ML estimates for possibly hypothetical materials (not simulated directly)

a-Si0.63Mg0.27Ta0.1O1.78 was studied in ML-r²SCAN (remark: a learned potential made the glass), where its energy of formation (E_form) equals -2.9 eV atom⁻¹.
a-As10Ge15Se75 was studied in ML-r2SCAN+D3 (remark: a learned potential made the glass), where its energy of formation (E_form) equals -0.1 eV atom⁻¹.
Within ML-r2SCAN+D3, a-As10Se54Si24Te12 (remark: a learned potential made the glass) is found to have an energy of formation (E_form) of -0.2 eV atom⁻¹.
a-Al10Ge6Sb18Te66 was studied in ML-r2SCAN+D3 (remark: a learned potential made the glass), where its energy of formation (E_form) equals -0.1 eV atom⁻¹.
Within ML-r²SCAN, a-Si0.63Al0.25Sc0.12OxNy (N/(N+O) = 0.05) (remark: a learned potential made the glass) is found to have an energy of formation (E_form) of -2.9 eV atom⁻¹.
Within ML-r²SCAN, amorphous Si69Sr22Ta9 oxide (remark: a learned potential made the glass) is found to have an energy of formation (E_form) of -3.0 eV atom⁻¹.
Within ML-r²SCAN, amorphous Ta83Sr10Si7 oxide (remark: a learned potential made the glass) is found to have an energy of formation (E_form) of -2.9 eV atom⁻¹.
Within ML-r2SCAN+D3, a-Ga45S30Si25 (remark: a learned potential made the glass) is found to have an energy of formation (E_form) of -0.4 eV atom⁻¹.
a-Si0.57Mg0.3Y0.13O1.635 was studied in ML-r²SCAN (remark: a learned potential made the glass), where its energy of formation (E_form) equals -3.0 eV atom⁻¹.
amorphous Ga19S81 was studied in ML-r2SCAN+D3 (remark: a learned potential made the glass), where its energy of formation (E_form) equals -0.2 eV atom⁻¹.
Within ML-r2SCAN+D3, a-Ga7Si3Te90 (remark: a learned potential made the glass) is found to have an energy of formation (E_form) of 0.0 eV atom⁻¹.
Within ML-r²SCAN, a-Si0.64Mg0.3Sc0.06O1.67 (remark: a learned potential made the glass) is found to have an energy of formation (E_form) of -3.0 eV atom⁻¹.
Within ML-r2SCAN+D3, a-As6Se62Si14Te18 (remark: a learned potential made the glass) is found to have an energy of formation (E_form) of -0.1 eV atom⁻¹.
a-Si0.55Sr0.23Y0.22OxNy (N/(N+O) = 0.37) was studied in ML-r²SCAN (remark: a learned potential made the glass), where its energy of formation (E_form) equals -2.5 eV atom⁻¹.
Within ML-r²SCAN, a-Si0.71Ta0.21Mg0.08OxNy (N/(N+O) = 0.23) (remark: a learned potential made the glass) is found to have an energy of formation (E_form) of -2.4 eV atom⁻¹.
Within ML-r2SCAN+D3, a-As22Ge14Te64 (remark: a learned potential made the glass) is found to have an energy of formation (E_form) of 0.1 eV atom⁻¹.